A fitted model's guesses for possibly hypothetical materials (not simulated directly).

ML-DFT (r2SCAN) run on V [Im-3m], dilute Mn solute finished: E_sol relative to the pure solute element = -0.34 eV